These calculated values have been blurred a little, so none is exact

## monoclinic HfO2, N on O's site
approximate HSE06 results
remark: N_O(+5) may not be converged
+5/+4 level, VBM-referenced: 0.14 eV